Surrogate-model predictions

Q: What does ML-estimated r2SCAN give for interstitial silver diffusion in Al2O3 (space group C2/m) (θ-phase, charge 0)?
A: The energy barrier for diffusion (excluding formation) is 0.17 eV.

Task: estimate the estimated HSE06 result for Br substituting for Ge next to an extra F atom between lattice sites in zinc-blende SiGe (space group F-43m) (an ordered alloy).
Answer: reaction energy gain for Br_Ge(+3) + F_i(-1) → Br_Ge–F_i(+2) 1.73 eV

Task: estimate the estimated HSE06 result for a Si vacancy next to interstitial C in silicon.
Answer: Fermi-level-dependent binding energy at the conduction band's bottom 2.72 eV

Q: What does ML-estimated HSE06 give for a zirconium atom at an interstitial site beside a Li_i interstitial in HfZrO4 (space group Pc) (an ordered alloy) (remark: shallow levels aren't counted)?
A: The transition level for 0/-1 relative to the VBM is 4.88 eV.

Q: What does surrogate HSE06 give for Sr on La's site next to Zr on La's site in rhombohedral perovskite LaAlO3?
A: The binding energy, neutral complex from neutral partners is 4.77 eV.

Q: What does estimated HSE06 give for Ga at a site normally held by Al in the first coordination shell of an extra Na atom between lattice sites in wurtzite AlN?
A: The binding energy for E_F pinned at the valence band's top is 0.09 eV.

Task: estimate the ML-HSE06 result for a complex of the Si_C substitutional defect and one Cr atom in an interstitial position at nearest-neighbour separation in 4H-SiC.
Answer: energy released by the reaction Si_C(0) + Cr_i(+1) → Si_C–Cr_i(+1) 0.71 eV

Task: estimate the ML-predicted HSE06 result for Co in interstitial configuration in the +3 charge state in rhombohedral LiTaO3.
Answer: activation energy for migration 2.38 eV

Q: What does estimated HSE06 give for a complex of the Li_Zn substitutional defect and the Te-on-O substitution at nearest-neighbour separation in wurtzite ZnO?
A: The pair binding energy (Li_Zn(-1) + Te_O(+1) → Li_Zn–Te_O(0)) is 1.38 eV.

Q: What does ML-HSE06 give for substitutional O on the As sublattice paired with an extra, interstitial K atom in cubic AlAs?
A: The binding energy for all-neutral constituents is 1.73 eV.

Task: estimate the surrogate HSE06 result for a nearest-neighbor pair of a missing W atom and Ba in place of one W atom in bulk 2H-WS2 (remark: shallow levels aren't counted).
Answer: charge transition level (0/-1) below the conduction band minimum 0.95 eV

Q: What does surrogate HSE06 give for a nearest-neighbor pair of a Be vacancy and a Si_Be substitution in wurtzite BeO (space group P63mc)?
A: The pair binding energy (Si_Be(+2) + v_Be(-2) → Si_Be–v_Be(0)) is 2.78 eV.